Estimated by a model fitted to DFT

{"formula": "3C-SiC", "case": "Mn interstitial beside Sb replacing a C atom", "xc": "surrogate HSE06", "energy lowering upon pairing, Sb_C(+1) + Mn_i(0) → Sb_C–Mn_i(+1) [eV]": 0.15}
{"formula": "monoclinic HfO2", "case": "As on Hf's site next to interstitial F", "xc": "surrogate HSE06", "remark": "shallow levels aren't counted", "+2/+1 ionization level above the VBM [eV]": 0.3}